# Machine-learning estimates for possibly hypothetical materials (not first-principles results)

With ML-r²SCAN, we obtain for TiFe2 on GaN(0001) an areal energy density of the interface of 1.2 J/m2.
Calculations on PtGe on Ga₂AsP (001) with ML-r²SCAN yield an areal energy density of the interface of 0.8 J/m2.
Calculations on HfH₂ on BAs (001) with ML-r²SCAN yield an areal energy density of the interface of 1.0 J/m2.
With ML-r²SCAN, we obtain for TiN on CdSe (0001) an areal energy density of the interface of 1.1 J/m2.
With ML-r²SCAN, we obtain for YPt₃ on F-terminated diamond (110) an areal energy density of the interface of -3.7 J/m2.
Calculations on NiGa on GaN(0001) with ML-r²SCAN yield an areal energy density of the interface of 1.4 J/m2.
Calculations on CaAg on O-terminated diamond (110) with ML-r²SCAN yield an areal energy density of the interface of -1.2 J/m2.
Calculations on YIn₃ on Ge (110) with ML-r²SCAN yield an areal energy density of the interface of 0.4 J/m2.
Calculations on ScGa on CdSe(0001) with ML-r²SCAN yield an areal energy density of the interface of -1.3 J/m2.
Calculations on YCu5 on AlN(10-10) with ML-r²SCAN yield an areal energy density of the interface of 1.4 J/m2.
With ML-r²SCAN, we obtain for Cr₃Ge on InGaAs₂ (110) an areal energy density of the interface of 1.7 J/m2.
With ML-r²SCAN, we obtain for NbPd₃ on 3C-SiC (001) an areal energy density of the interface of 1.2 J/m2.
With ML-r²SCAN, we obtain for Sc₃Si₅ on AlN (0001̄) an areal energy density of the interface of 1.4 J/m2.
Calculations on MoB on Si (001) with ML-r²SCAN yield an areal energy density of the interface of 1.7 J/m2.
Calculations on NbNi3 on Ge(111) with ML-r²SCAN yield an areal energy density of the interface of 0.6 J/m2.
Calculations on TiCu₂Al on ZnO (0001̄) with ML-r²SCAN yield an areal energy density of the interface of -1.9 J/m2.